Neural-network predictions for possibly hypothetical materials (not simulated directly).

## Ac$_2$CoAuN [P4/mmm]
ML-r2SCAN+rVV10 results
CIELAB lightness L*: 75.4

## YMg$_3$Ag$_2$ [P6/mmm]
ML-r2SCAN results
luminous transmittance of a 10 nm thick film: 36.0 %